{"compound": "HfSe3(001) (P21/m) grown on RuAl2(101) (Fddd)", "method": "ML-r2SCAN+rVV10 with HSE06 band edges", "VBO (HfSe3 − RuAl2) [eV]": -0.80}
{"compound": "K2Te(111) (Fm-3m) grown on Zn2PN3(100) (Cmc21)", "method": "ML-r2SCAN+rVV10 with HSE06 band edges", "VBO (K2Te − Zn2PN3) [eV]": 0.30}
{"compound": "Ag2ZnSnS4(001) (I-42m) grown on Ba4Sb2O(001) (I4/mmm)", "method": "ML-r2SCAN+rVV10 with HSE06 band edges", "VBO (Ag2ZnSnS4 − Ba4Sb2O) [eV]": -1.33}
{"compound": "PbTe(110) (Fm-3m) grown on WS2(0001) (P63/mmc)", "method": "ML-r2SCAN+rVV10 with HSE06 band edges", "VBO (PbTe − WS2) [eV]": 0.56}
{"compound": "CdCN2(11-20) (R-3m) grown on CaNb2O6(100) (Pbcn)", "method": "ML-r2SCAN+rVV10 with HSE06 band edges", "VBO (CdCN2 − CaNb2O6) [eV]": 1.98}
{"compound": "K2PtCl4(111) (P4/mmm) grown on InP(110) (F-43m)", "method": "ML-r2SCAN+rVV10 with HSE06 band edges", "VBO (K2PtCl4 − InP) [eV]": -1.65}
{"compound": "SrF2(111) (Fm-3m) grown on TiO2(100) (P42/mnm)", "method": "ML-r2SCAN+rVV10 with HSE06 band edges", "VBO (SrF2 − TiO2) [eV]": -2.38}
{"compound": "Ba4Sb2O(001) (I4/mmm) grown on AgInTe2(001) (I-42d)", "method": "ML-r2SCAN+rVV10 with HSE06 band edges", "VBO (Ba4Sb2O − AgInTe2) [eV]": 0.39}
{"compound": "SnS2(0001) (P-3m1) grown on BaTe3(001) (P-421m)", "method": "ML-r2SCAN+rVV10 with HSE06 band edges", "VBO (SnS2 − BaTe3) [eV]": -0.97}
{"compound": "F-43m BeS(110) on I4/mcm KN3(100)", "method": "ML-r2SCAN+rVV10 with HSE06 band edges", "VBO (BeS − KN3) [eV]": 0.93}
{"compound": "P-6m2 InSe(0001) on C2/c BiVO4(010)", "method": "ML-r2SCAN+rVV10 with HSE06 band edges", "VBO (InSe − BiVO4) [eV]": 2.01}
{"compound": "MgCN2(11-20) (R-3m) grown on Xe(111) (Fm-3m)", "method": "ML-r2SCAN+rVV10 with HSE06 band edges", "VBO (MgCN2 − Xe) [eV]": 2.42}
{"compound": "P21/c Bi2O3(010) on F-43m AlAs(110)", "method": "ML-r2SCAN+rVV10 with HSE06 band edges", "VBO (Bi2O3 − AlAs) [eV]": -1.26}
{"compound": "NbO2(100) (I41/a) grown on MoSe2(0001) (P63/mmc)", "method": "ML-r2SCAN+rVV10 with HSE06 band edges", "VBO (NbO2 − MoSe2) [eV]": -0.01}
{"compound": "Bi2O2Te(101) (I4/mmm) grown on BaSnO3(110) (Pm-3m)", "method": "ML-r2SCAN+rVV10 with HSE06 band edges", "VBO (Bi2O2Te − BaSnO3) [eV]": 2.58}
{"compound": "ZnSnP2(110) (I-42d) grown on SiC(110) (F-43m)", "method": "ML-r2SCAN+rVV10 with HSE06 band edges", "VBO (ZnSnP2 − SiC) [eV]": 1.01}